A fitted model's guesses for materials that may not exist.

* MgHf2Pt2 (P4/mbm), (100) surface: ML-DFT (r2SCAN) surface energy 1.76 J/m2
* GaLuSb₂ (101̄) surface (#1): ML-r2SCAN+rVV10 surface energy 0.75 J/m2